Surrogate-model predictions for real and hypothetical materials (not calculations)

| Compound | Symmetry | Method | Plasma energy [eV] |
|---|---|---|---|
| HfZrGeIn | Amm2, #38 | ML-DFT (r2SCAN) | 3.3 |
| NiB₆Pd₂ | R3̄m, #166 | ML-DFT (r2SCAN) | 3.9 |
| CaIrPd₆ | P4/mmm, #123 | ML-DFT (r2SCAN) | 3.6 |
| LaMgNiFeO₆ | Pc, #7 | ML-r2SCAN+U | 1.3 |
| Ba₂Zn | I4/mmm, #139 | ML-DFT (r2SCAN) | 3.4 |
| Mg₁₂Mn₃Pt₅Au₁₀ | P4/mmm, #123 | ML-DFT (r2SCAN) | 5.5 |
| Ni₂PdPt₂ | C2/m, #12 | ML-DFT (r2SCAN) | 5.1 |
| MgTiNi₂ | P4/mmm, #123 | ML-DFT (r2SCAN) | 4.7 |